* orthorhombic BiP2Pd6 (Cmcm): ML-r²SCAN daylight through a 10 nm film 27 %
* hexagonal CaNiFe (P6_3/mmc): ML-r²SCAN wavelength (dip in reflectance) 589 nm